Formula, Theory, Remark, Formation energy E_f [eV atom⁻¹]
a-SiO2-TiO2-Ta2O5 (molar ratio 56.8:29.5:13.6), ML-r2SCAN, a learned potential made the glass, -2.93
amorphous Si21Sb7As72, ML-r²SCAN+D3, a learned potential made the glass, -0.07